Surrogate-model predictions

Calculations on Cᵢ diffusion in β-Ga₂O₃ (doubly negative) with ML-r²SCAN yield a migration barrier of 1.48 eV.

Calculations on a complex of a vacancy and sodium in an interstitial position in cubic diamond (C) with surrogate HSE06 (remark: shallow levels aren't counted) yield a trap level Et − Ev (−1/−2) of 5.25 eV.

Calculations on a complex of hafnium replacing boron and oxygen replacing nitrogen in hexagonal BN with estimated HSE06 yield a complex binding energy (isolated defects minus complex) for (Hf_B-O_N)⁻¹ from Hf_B⁻¹ + O_N⁰ of 2.76 eV.

Calculations on a complex of tellurium replacing oxygen and a silicon monovacancy in tetragonal ZrSiO₄ (I4₁/amd, #141) with estimated HSE06 (remark: shallow levels aren't counted) yield a trap level Et − Ev (0/−1) of 3.24 eV.

Calculations on Ga on Al's site next to interstitial Co in zinc-blende AlAs (F-43m) with ML-estimated HSE06 yield a complex binding energy (isolated defects minus complex) for (Ga_Al-Coᵢ)⁰ from Ga_Al⁰ + Coᵢ⁰ of 0.05 eV.

With surrogate HSE06, we obtain for a complex of indium replacing aluminum and zirconium replacing aluminum in wurtzite AlN (P6₃mc, #186) a complex binding energy (isolated defects minus complex) for (In_Al-Zr_Al)⁺¹ from In_Al⁰ + Zr_Al⁺¹ of -0.03 eV.

With ML-HSE06, we obtain for Nb on B's site next to Zr on B's site in cubic BAs (F-43m) a complex binding energy (isolated defects minus complex) for (Nb_B-Zr_B)⁺¹ from Nb_B⁰ + Zr_B⁺¹ of 0.27 eV.

Calculations on Pᵢ diffusion in zircon-type HfSiO₄ (singly positive) with estimated r²SCAN yield a migration barrier of 1.08 eV.

Calculations on interstitial K next to interstitial N in cubic Sc2O3 (Ia-3) with estimated HSE06 (remark: shallow levels aren't counted) yield a trap level Et − Ev (+2/0) of 2.3 eV.

With estimated HSE06, we obtain for a complex of germanium replacing aluminum and niobium replacing aluminum in rhombohedral perovskite LaAlO₃ (remark: shallow levels aren't counted) a trap level Et − Ev (0/−1) of 5.27 eV.

With ML-HSE06, we obtain for a complex of silicon replacing titanium and carbon in an interstitial position in rutile TiO₂ a complex binding energy (isolated defects minus complex) for (Si_Ti-Cᵢ)⁻¹ from Si_Ti⁰ + Cᵢ⁻¹ of 0.5 eV.

With surrogate HSE06, we obtain for a complex of substitutional selenium and substitutional tellurium in diamond-cubic Ge (Fd-3m, #227) a complex binding energy (isolated defects minus complex) for (Se_Ge-Te_Ge)⁺¹ from Se_Ge⁺² + Te_Ge⁺² + 3 e⁻ of 0.42 eV.

With estimated r²SCAN, we obtain for H migration by the interstitial mechanism in InP (F-43m) (zinc-blende, charge -1) a migration barrier of 1.12 eV.

Calculations on a complex of manganese replacing hafnium and fluorine in an interstitial position in monoclinic HfO₂ (P2₁/c, #14) with ML-predicted HSE06 (remark: shallow levels aren't counted) yield a trap depth Ec − Et (0/−1) of 4.09 eV.

With ML-predicted HSE06, we obtain for a complex of niobium replacing indium and zinc replacing indium in bixbyite In₂O₃ a complex binding energy (isolated defects minus complex) for (Nb_In-Zn_In)⁺¹ from Nb_In⁺² + Zn_In⁻¹ of 1 eV.

With ML-estimated HSE06, we obtain for a complex of beryllium replacing yttrium and chlorine replacing oxygen in cubic Y₂O₃ (Ia-3, #206) (remark: shallow levels aren't counted) a trap level Et − Ev (+3/+2) of 0.24 eV.

Calculations on a complex of carbon replacing silicon and magnesium replacing silicon in beta-Si₃N₄ with ML-HSE06 yield a complex binding energy (isolated defects minus complex) for EF at the CBM of -1.77 eV.

With ML-predicted HSE06, we obtain for a complex of chlorine replacing nitrogen and silicon replacing gallium in wurtzite GaN (remark: shallow levels aren't counted) a trap level Et − Ev (+3/+1) of 2.3 eV.

With estimated HSE06, we obtain for a complex of germanium replacing gallium and strontium replacing gallium in cubic GaAs a complex binding energy (isolated defects minus complex) for (Ge_Ga-Sr_Ga)⁰ from Ge_Ga⁺¹ + Sr_Ga⁻¹ of 0.36 eV.

Calculations on Tiᵢ diffusion in 3C-SiC (triply positive) with ML-r²SCAN yield a migration barrier of 2.59 eV.

Calculations on a complex of zirconium replacing zinc and a sulfur monovacancy in zinc-blende ZnS with ML-HSE06 yield a complex binding energy (isolated defects minus complex) for (Zr_Zn-V_S)⁻¹ from Zr_Zn⁰ + V_S⁻¹ of 1.69 eV.

Calculations on a complex of substitutional germanium and substitutional palladium in diamond cubic Si with surrogate HSE06 (remark: shallow levels aren't counted) yield a trap level Et − Ev (0/−1) of 0.94 eV.

With ML-estimated HSE06, we obtain for the zirconium–vacancy pair moving on the cadmium sublattice in zinc-blende CdTe (net charge 0) a migration barrier of 1.39 eV.

With estimated HSE06, we obtain for Inᵢ diffusion in wurtzite BeO (triply positive) a migration barrier of 1.89 eV.